Estimates for ideal, clean interfaces

Crystal	Theory	Remark	Result
CuPd(110)/B-terminated molybdenum diboride (0001) interface	ML-predicted r2SCAN+rVV10	this method has passed no lab check, and failed one on pairs that react	interface separation energy 3.58 J/m²
I-42d MgGeAs2(100) on R-3m NaRhO2(0001)	ML-predicted r2SCAN+rVV10	-	work of separation per unit area 1.2 J/m²
CaPdF6(11-20) grown on platinum(II) sulfide (110)	ML-predicted r2SCAN+rVV10	-	work of separation per unit area 0.8 J/m²
I4/mcm Ta5Ge3(110) on P42/mnm IrO2(100)	ML-predicted r2SCAN+rVV10	-	work of separation per unit area 5 J/m²